compound  symmetry  theory  result
LiCd2CoTe4  Pmn21  ML-r2SCAN+rVV10  predicted least direct gap 0.75 eV
orthorhombic La$_{6}$Mg$_{5}$Zn$_{9}$Cu$_{6}$Si$_{8}$  Cmm2  ML-r2SCAN  permittivity at 633 nm (ε2) 23.9
VFeSb2Ir12  C2  ML-r2SCAN  daylight through a 10 nm film 9.6 %
P3PdIn3Ge2  P-62m  ML-r2SCAN  hydrostatic bulk modulus 80 GPa